Approximate values from a learned model for materials that may not exist:

Calculations on Al0.4375Ga0.5625As0.9375Sb0.0625/InAs0.3125P0.6875 on GaAs(001) with ML-HSE06 + spin-orbit coupling (remark: this method failed a lab check) yield a barrier height for holes going from Al0.4375Ga0.5625As0.9375Sb0.0625 to InAs0.3125P0.6875 of -0.05 eV.
With ML-HSE06 + spin-orbit coupling, we obtain for In0.8125Ga0.1875As0.0625P0.9375/In0.6875Al0.3125As0.25P0.75 on Al0.6875Ga0.3125Sb(001) (remark: this method failed a lab check) a barrier height for holes going from In0.8125Ga0.1875As0.0625P0.9375 to In0.6875Al0.3125As0.25P0.75 of 0.06 eV.
With ML-HSE06 + spin-orbit coupling, we obtain for GaAs0.875Sb0.125/GaAs0.5625P0.4375 on GaAs(110) (remark: this method failed a lab check) a barrier height for holes going from GaAs0.875Sb0.125 to GaAs0.5625P0.4375 of 0.37 eV.
Calculations on the In0.25Ga0.75As0.25P0.75/In0.5Al0.3125Ga0.1875As0.8125P0.1875 heterojunction, strained to GaAs (110) with ML-HSE06 + spin-orbit coupling (remark: this method failed a lab check) yield a barrier height for holes going from In0.25Ga0.75As0.25P0.75 to In0.5Al0.3125Ga0.1875As0.8125P0.1875 of -0.26 eV.
Calculations on Mg0.0625Cd0.125Zn0.8125O/ZnO on Al0.25Ga0.75N(0001) with ML-HSE06 + spin-orbit coupling (remark: this method failed a lab check) yield a barrier height for holes going from Mg0.0625Cd0.125Zn0.8125O to ZnO of 0.00 eV.
Calculations on the In0.375Ga0.625As/In0.125Al0.3125Ga0.5625As heterojunction, strained to InP (001) with ML-HSE06 + spin-orbit coupling (remark: this method failed a lab check) yield a barrier height for holes going from In0.375Ga0.625As to In0.125Al0.3125Ga0.5625As of 0.08 eV.
With ML-HSE06 + spin-orbit coupling, we obtain for InAs/Si0.09375Ge0.90625 on AlSb(110) (remark: this method failed a lab check) a barrier height for holes going from InAs to Si0.09375Ge0.90625 of -0.65 eV.
With ML-HSE06 + spin-orbit coupling, we obtain for the aluminum phosphide/Al0.6875Ga0.3125Sb heterojunction, strained to GaSb (001) (remark: this method failed a lab check) a barrier height for holes going from AlP to Al0.6875Ga0.3125Sb of -0.72 eV.